# Approximate values from a learned model for materials that may not exist (not simulated directly)

At the ML-r2SCAN level, Sc₂SrLa₂ (Immm, No. 71) shows an absorption of a small sphere in water (700 to 1350 nm) of 4.9 μm²/μm³.